# Predictions of a model fitted to DFT

Within ML-r2SCAN meta-GGA, Ti4CGe3 in P-3m1 is found to have a G of 85 GPa.
O replacing As (O_As) in As2S3 in P21/c was studied in ML-DD-RSH-CAM (remark: further charges may be stable), where its (+/0) charge transition level above the VBM equals 1.22 eV.
Within ML-r2SCAN meta-GGA, Bi dissolved in Ti at 900 K is found to have a Gibbs energy of GB segregation of -0.37 eV.
A (201)-oriented surface of TiNiNH in P4/mmm was studied in ML-DFT-LDA, where its electron work function equals 4.26 eV.
Within ML-r²SCAN+rVV10, Ag2AlZr8Ba2Se17 in P-3m1 is found to have a G of 23.5 GPa.
Within ML-r²SCAN+rVV10, cubic TaC(100) deposited on trigonal CaMg2Bi2(0001) (remark: this method failed a lab check) is found to have a work of separation of 0.96 J/m².
The K–Cl antisite pair in K6OCl4 in R-3c (charge: 0) was studied in ML-r2SCAN meta-GGA, where its ΔE for site exchange of a nearby atom pair equals 2.33 eV.
Within ML-HSE06 + spin-orbit coupling, the Al0.75Ga0.25As0.25Sb0.75/CdS0.9375Te0.0625 interface, (001) orientation, at the in-plane lattice constant of InP (remark: this method failed a lab check) is found to have an electron barrier from Al0.75Ga0.25As0.25Sb0.75 into CdS0.9375Te0.0625 of -1.02 eV.
Within ML-r²SCAN+rVV10, C12H9ClN2O2Ru in P-1 is found to have a hole effective mass m_h* of 16.6 m_e.
Within ML-r2SCAN meta-GGA, La8Y4ScCuSn6 in P1 is found to have an intrinsic resistivity at 300 K of 235 μΩ cm.
FrAg4S3 in C2/m was studied in ML-r2SCAN meta-GGA, where its formation energy equals -0.37 eV/atom.
Within ML-r²SCAN+rVV10 with HSE06 band edges, the hexagonal MoSe2(0001)/orthorhombic CaTiO3(100) interface is found to have a hole barrier from MoSe2 into CaTiO3 of 2.29 eV.